These calculated values have been blurred a little, so none is exact.

The value we adopt for the approximate DFT-HSE06 binding energy (positive if they attract) (between neutral defects) of an In–Si defect pair (InGa–SiGa) in GaN (gallium nitride) is about 0.22 eV.
In the case of a B–F defect pair (BGa–FN) in GaN (gallium nitride), the binding energy (positive if they attract) (between neutral defects) from approximate DFT-HSE06 is about 1.84 eV.
Our approximate DFT-HSE06 estimate of the binding energy (positive if they attract) (between neutral defects) for a Si–Si defect pair (SiGa–SiGa) in monoclinic Ga2O3 is -0.7 eV.
Approximate DFT-HSE06 predicts the binding energy (positive if they attract) (between neutral defects) for As on Si's site next to interstitial O in zinc-blende SiGe (F-43m, an ordered alloy) (remark: As_Si–O_i(+1) can rearrange into a lower defect) to be -0.30 eV.
The value we adopt for the approximate DFT-HSE06 binding energy (positive if they attract) (between neutral defects) of a Mg–Mg defect pair (MgHf–MgHf) in o-HfO2 (No. 29) (remark: the host may rearrange around Mg_Hf–Mg_Hf(0); the host may rearrange around Mg_Hf(0)) is about 1.5 eV.
As for an Al–P defect pair (AlSi–PSi) in Si2N2O (No. 36), the binding energy (positive if they attract) (between neutral defects) with approximate DFT-HSE06 comes out at 5.50 eV.
[approximate DFT-HSE06] The binding energy (positive if they attract) (between neutral defects) for a Pt–Li defect pair (Pt_Si–Li_i) in Si is 1.28 eV.
